amorphous Ge24Sb7As37Te32 was studied in ML-DFT-HSE06 (remark: a learned potential made the glass), where its predicted band gap excluding tail states equals 1.37 eV.

Within ML-DFT-HSE06, amorphous Si66Al20Ta14 oxynitride with 33% N (remark: a learned potential made the glass) is found to have a predicted bandgap energy with band tails included of 3.65 eV.

Within ML-DFT-HSE06, amorphous Ge–As–Sb–Se (13 at.% Ge, 5 at.% As, 20 at.% Sb and 62 at.% Se) (remark: a learned potential made the glass) is found to have a predicted band gap excluding tail states of 2.18 eV.

amorphous lanthanum silicon titanium oxide (Si/(La+Si+Ti) = 0.29, Ti/(La+Si+Ti) = 0.06) was studied in ML-DFT-r2SCAN (remark: a learned potential made the glass), where its predicted bandgap energy with band tails included equals 3.98 eV.

amorphous silicon aluminum strontium yttrium oxide (Al/(Si+Al+Sr+Y) = 0.33, Sr/(Si+Al+Sr+Y) = 0.06, Y/(Si+Al+Sr+Y) = 0.02) was studied in ML-DFT-r2SCAN (remark: a learned potential made the glass), where its predicted bandgap energy with band tails included equals 4.58 eV.

Within ML-r2SCAN+D3, amorphous Ga–Si–As–Se (6 at.% Ga, 13 at.% Si, 29 at.% As and 52 at.% Se) (remark: a learned potential made the glass) is found to have a predicted band gap excluding tail states of 1.80 eV.

amorphous Si60Ta27Sc13 oxynitride with 11% N was studied in ML-DFT-HSE06 (remark: a learned potential made the glass), where its predicted bandgap energy with band tails included equals 4.27 eV.

Within ML-DFT-HSE06, amorphous Si32Sc28Ta24Al16 oxynitride with 23% N (remark: a learned potential made the glass) is found to have a predicted bandgap energy with band tails included of 3.99 eV.

amorphous SiYScON (16.4 at.% Si, 13.8 at.% Y, 7.1 at.% Sc, 59.5 at.% O and 3.1 at.% N) was studied in ML-DFT-HSE06 (remark: a learned potential made the glass), where its predicted bandgap energy with band tails included equals 5.09 eV.

amorphous Si60Al25La15 oxide was studied in ML-DFT-HSE06 (remark: a learned potential made the glass), where its predicted bandgap energy with band tails included equals 5.69 eV.

amorphous tantalum germanium magnesium oxide (Ge/(Ta+Ge+Mg) = 0.32, Mg/(Ta+Ge+Mg) = 0.09) was studied in ML-DFT-HSE06 (remark: a learned potential made the glass), where its predicted bandgap energy with band tails included equals 4.76 eV.

Within ML-DFT-HSE06, amorphous silicon yttrium oxide (Y/(Si+Y) = 0.42) (remark: a learned potential made the glass) is found to have a predicted bandgap energy with band tails included of 5.76 eV.

Within ML-r2SCAN+D3, amorphous As–Se (46 at.% As and 54 at.% Se) (remark: a learned potential made the glass) is found to have a predicted band gap excluding tail states of 1.66 eV.

amorphous SiLaYON (27.9 at.% Si, 7.8 at.% La, 3.1 at.% Y, 39.2 at.% O and 22 at.% N) was studied in ML-DFT-HSE06 (remark: a learned potential made the glass), where its predicted bandgap energy with band tails included equals 4.41 eV.

amorphous Se77Sr23 oxide was studied in ML-DFT-r2SCAN (remark: a learned potential made the glass), where its predicted bandgap energy with band tails included equals 3.11 eV.

amorphous SiYScON (18.1 at.% Si, 18.1 at.% Y, 3.1 at.% Sc, 46.1 at.% O and 14.6 at.% N) was studied in ML-DFT-HSE06 (remark: a learned potential made the glass), where its predicted bandgap energy with band tails included equals 4.46 eV.